formula  space group  system  functional  remark  result
V5NBi3  P6_3/mcm  (10-10) facet  ML-r²SCAN  -  electron work function 4.22 eV
Nd3Si2Ni9Ge4  Amm2  -  ML-r²SCAN  -  rigidity modulus 61 GPa
amorphous Hf48Ti27Al25 oxide  -  -  ML-r²SCAN  a learned potential made the glass  static relative permittivity εr 18.6
La2Pt3GaSb4  P-4m2  -  ML-r²SCAN  -  bulk modulus 101 GPa
YFe11Si  P4/nmm  (001) facet  ML-r²SCAN  -  electron work function 3.57 eV
Rb4PbBr6  R-3c  -  ML-HSE06  -  predicted energy gap 4.67 eV
BaTiO3/SrZr0.25Sn0.75O3 heterojunction, strained to K0.5Ag0.5NbO3 (001)  -  -  an ML model of a dielectric-dependent hybrid + spin-orbit coupling  this method failed a lab check  band offset CBM(second layer) − CBM(first layer) 1.49 eV
Zr3Fe2Ga3  Cmcm  -  ML-r²SCAN  -  formation enthalpy -0.43 eV atom⁻¹
Mn5SiP  P4/mmm  -  ML-r²SCAN  -  plasma frequency ωp 2.92 eV
a-ZrO2–Hf3Os interface  -  -  ML-r²SCAN  a learned potential made the glass; this method failed a lab check  metal gate effective work function 3.67 eV
Ca3YbCu4Bi4  P6_3/mmc  (10-14) facet  ML-r²SCAN  -  electron work function 3.66 eV
Ga(010) on K-ended KMgF3(001) (cubic perovskite structure)  -  -  ML-r2SCAN+rVV10 with HSE06 band edges  -  electron Schottky barrier 5.61 eV
melt-quenched amorphous 30.9In2O3-56.1SnO2-7.9Ga2O3-5Al2O3 (mol%)  -  -  ML-r2SCAN+rVV10  a learned potential made the glass  gravimetric density 6.42 g cm⁻³
spinel MgAl2S4  -  Al vacancy defect, Δμ at the growth limit of lowest defect ΔHf  ML-r2SCAN with HSE06 band edges  further charges may be stable  defect formation energy at mid-gap 2.75 eV
β-In0.5Ga1.5O3/β-Al0.75In0.25GaO3 on β-Al0.75In0.5Ga0.75O3(−201)  -  -  an ML model of a dielectric-dependent hybrid + spin-orbit coupling  this method failed a lab check  band offset VBM(first layer) − VBM(second layer) 0.21 eV
KLiCo2Ga5  I4/mcm  -  ML-r²SCAN  -  predicted energy gap 0.00 eV
monolayer α-In2Se3 (tetrahedral In down) on NbC(100)  -  -  ML-r2SCAN+rVV10 with HSE06 band edges  this method failed a lab check  electron Schottky barrier 0.00 eV
1L WSSe (S side down) on a Sn (101) electrode  -  -  ML-r2SCAN+rVV10 with HSE06 band edges  this method failed a lab check  electron Schottky barrier 0.53 eV
melt-quenched amorphous Zr0.62La0.38O0.795N0.677  -  -  ML-r2SCAN+rVV10  a learned potential made the glass  formation energy E_f -2.72 eV atom⁻¹
FeNbS5  P21/m  neutral S vacancy, S-rich  ML-r2SCAN+rVV10  -  formation energy E_f 0.62 eV
BL FeTe  -  -  ML-r2SCAN+rVV10  this method failed a lab check  work of adhesion 0.324 J m-2
AlGaN (Al fraction 0.3125)/InGaN (In fraction 0.25) heterojunction, strained to In0.125Ga0.875N (0001)  -  -  ML-HSE06 + spin-orbit coupling  this method failed a lab check  band offset VBM(first layer) − VBM(second layer) -0.34 eV
C8H8LiN4S2  Fdd2  -  ML-r2SCAN+rVV10  -  hole effective mass 9.2 m_e
IrSn4  P3_121  neutral Ir vacancy defect, iridium-rich environment  ML-r²SCAN  -  formation energy E_f 2.58 eV
a-HfO2–crystalline Ir3Zr interface  -  -  ML-r²SCAN  a learned potential made the glass  rigid work of separation 3.28 J m-2
Al3Bi3S7Br4  P3m1  -  ML-r2SCAN+rVV10  -  rigidity modulus 13.9 GPa
Ni4CuGaC2  P-6m2  -  ML-r²SCAN  -  predicted energy gap 0.00 eV
interface between AuZn and AlP (110)  -  -  ML-r²SCAN  -  energy per unit interface area 0.83 J m-2
Cu  -  chromium dissolved at low concentration  ML-r²SCAN  -  solution energy relative to the elemental solute 0.62 eV
CoSeF5  C2/c  -  ML-r²SCAN  -  me* 5.9 m_e
CaGeP2  I-42d  interstitial Ca diffusion, ion charge: 2, path: the easiest  ML-HSE06 on a learned potential's paths  -  migration barrier 0.31 eV
Ag2GaInO4  I-4  -  ML-r²SCAN  -  formation enthalpy -1.19 eV atom⁻¹